ML-r2SCAN, from the Fermi surface predicts that Ti10Sc2Y3N12 (P4mm) has a direction-averaged plasma frequency of 3.15 eV.
ML-r2SCAN+rVV10 gives IrCa2As (Cmcm) a plasma frequency of 2.23 eV.
ML-r2SCAN gives VSnS2 (R-3m) a plasma frequency of 4.28 eV.
ML-r2SCAN predicts that Mg3Nb9Al4Ga12 (C2/m) has a plasma frequency of 2.25 eV.